ZnAlAsSe (R3m), Sn on As's site | an ML model of the study of a defect (r2SCAN+rVV10, against HSE06's band edges) (remark: further charges may be stable) | ΔE_f of the defect at midgap under optimal growth conditions for its formation: 1.5 eV
CuNaTe2Zn (P3m1), hydrogen interstitial defect (H_i) | an ML model of the study of a defect (r2SCAN, against HSE06's band edges) (remark: further charges may be stable) | ΔE_f of the defect at midgap under optimal growth conditions for its formation: 1.3 eV
Ag2AsO6V (P-1), silicon substitutional on vanadium (Si_V), under the most favorable growth conditions for the defect | ML-r2SCAN with HSE06 band edges (remark: further charges may be stable) | formation energy (E_F = E_g/2): 2.3 eV
CaBi2Se4 (Imma), Tl on Bi's site | an ML model of the study of a defect (r2SCAN+rVV10, against HSE06's band edges) (remark: further charges may be stable) | ΔE_f of the defect at midgap under optimal growth conditions for its formation: 0.2 eV
Bi2S3 (C2/m), interstitial Be | an ML model of the study of a defect (r2SCAN+rVV10, against HSE06's band edges) (remark: further charges may be stable) | ΔE_f of the defect at midgap under optimal growth conditions for its formation: -0.1 eV
AgHgInS3 (Cm), mercury-on-indium antisite defect (Hg_In), under the most favorable growth conditions for the defect | ML-r2SCAN+rVV10 with HSE06 band edges (remark: further charges may be stable) | formation energy (E_F = E_g/2): 0.4 eV
N4Si3 (P31c), palladium substitutional on silicon (Pd_Si) | an ML model of the study of a defect (r2SCAN, against HSE06's band edges, with one trapped carrier's self-interaction removed) (remark: further charges may be stable) | ΔE_f of the defect at midgap under optimal growth conditions for its formation: 5.6 eV
MgBeTe2 (Pna21), In on Be's site | an ML model of the study of a defect (r2SCAN, against HSE06's band edges, with one trapped carrier's self-interaction removed) (remark: further charges may be stable) | ΔE_f of the defect at midgap under optimal growth conditions for its formation: 0.7 eV
CaGeO3 (Pnma), interstitial Ne, in the growth that favours it most | ML-r2SCAN with HSE06 band edges (remark: further charges may be stable) | formation energy (E_F = E_g/2): 4.2 eV
AgCd2GaSe4 (I-42m), indium substitutional on cadmium (In_Cd), under the most favorable growth conditions for the defect | ML-r2SCAN+rVV10 with HSE06 band edges (remark: further charges may be stable) | formation energy (E_F = E_g/2): 0.0 eV
F6HfNa2 (P-31m), carbon substitutional on hafnium (C_Hf), under the most favorable growth conditions for the defect | ML-r2SCAN+rVV10 with HSE06 band edges (remark: further charges may be stable) | formation energy (E_F = E_g/2): 3.0 eV
tetragonal PtS, hydrogen interstitial defect (H_i), under the most favorable growth conditions for the defect | ML-r2SCAN with HSE06 band edges (remark: further charges may be stable) | formation energy (E_F = E_g/2): 0.9 eV
As32NiOs15 (C2/m), hydrogen interstitial defect (H_i) | an ML model of the study of a defect (r2SCAN, against HSE06's band edges) (remark: further charges may be stable) | ΔE_f of the defect at midgap under optimal growth conditions for its formation: 1.2 eV
S4ScTa (P-421m), phosphorus substitutional on sulfur (P_S) | an ML model of the study of a defect (r2SCAN, against HSE06's band edges) (remark: further charges may be stable) | ΔE_f of the defect at midgap under optimal growth conditions for its formation: 1.7 eV
O4SiZn2-II, rhodium substitutional on silicon (Rh_Si) | an ML model of the study of a defect (r2SCAN, against HSE06's band edges) (remark: further charges may be stable) | ΔE_f of the defect at midgap under optimal growth conditions for its formation: 3.1 eV
CrSi2 (P6222), antimony substitutional on silicon (Sb_Si), under the most favorable growth conditions for the defect | ML-r2SCAN with HSE06 band edges (remark: further charges may be stable) | formation energy (E_F = E_g/2): 3.3 eV
Cu2SSiSrTe3 (Cm), germanium substitutional on sulfur (Ge_S), under the most favorable growth conditions for the defect | ML-r2SCAN with HSE06 band edges (remark: further charges may be stable) | formation energy (E_F = E_g/2): 1.7 eV
Bi2Ca3Ge3O12 (Ia-3d), nitrogen substitutional on oxygen (N_O), under the most favorable growth conditions for the defect | ML-r2SCAN with HSE06 band edges (remark: further charges may be stable) | formation energy (E_F = E_g/2): 2.6 eV
Ba2In2O5 (C2/c), aluminum substitutional on indium (Al_In), under the most favorable growth conditions for the defect | ML-r2SCAN with HSE06 band edges (remark: further charges may be stable) | formation energy (E_F = E_g/2): 0.5 eV
CaMgMnP2 (P3m1), phosphorus vacancy (V_P), under the most favorable growth conditions for the defect | ML-r2SCAN with HSE06 band edges (remark: further charges may be stable) | formation energy (E_F = E_g/2): 1.5 eV
ordered In0.75Ga1.25O3 (Ia-3d), copper interstitial defect (Cu_i) | an ML model of the study of a defect (r2SCAN, against HSE06's band edges) (remark: further charges may be stable) | ΔE_f of the defect at midgap under optimal growth conditions for its formation: 1.3 eV
HgK2Te2 (I-42d), lanthanum substitutional on mercury (La_Hg) | an ML model of the study of a defect (r2SCAN+rVV10, against HSE06's band edges) (remark: further charges may be stable) | ΔE_f of the defect at midgap under optimal growth conditions for its formation: 1.2 eV
FeO4Ta (C2/m), hafnium substitutional on tantalum (Hf_Ta), under the most favorable growth conditions for the defect | ML-r2SCAN with HSE06 band edges (remark: further charges may be stable) | formation energy (E_F = E_g/2): 0.6 eV
CuS3SrY (P21/m), nitrogen substitutional on sulfur (N_S), under the most favorable growth conditions for the defect | ML-r2SCAN with HSE06 band edges (remark: further charges may be stable) | formation energy (E_F = E_g/2): 2.5 eV